Predictions of a model fitted to DFT for possibly hypothetical materials (not first-principles results):

At the ML-DFT (r2SCAN) level, LiCdGaGeAs2S2 (P-421m, no. 113) shows an average LTC at 300 K excluding isotope scattering, from r2SCAN Boltzmann transport calculations of 9 W/m-K.

According to ML-r²SCAN+rVV10, SrLa2Y2Se3 (P4/nmm) has a formation energy from the elements of -1.7 eV per atom.

At the ML-DFT (r2SCAN) level, MgVSeO6 (P-31c, no. 163) shows a bulk modulus B of 144 GPa.

According to ML-DFT-PBEsol, the (20-23) surface plane of ScRe3C2 (P63/mmc, no. 194) has a surface formation energy of 2.9 J/m².

At the ML-DFT-PBEsol level, ZnGa5O8 (Pmm2, no. 25) shows an electron-phonon resistivity at 300 K of 28 uOhm cm.

According to ML-DFT (r2SCAN), amorphous Al83W17 (remark: a learned potential made the glass) has a per-atom formation energy of 0.1 eV per atom.

At the ML-DFT (r2SCAN) level, K5ZnBi2H6F8 (P-1, no. 2) shows a shear modulus of 11 GPa.

According to ML-r²SCAN on a learned potential's paths, Fe vacancy migration in CaCoFe2Ga (P4/mmm, no. 123) (path: the easiest) has a migration barrier E_m of 1.0 eV.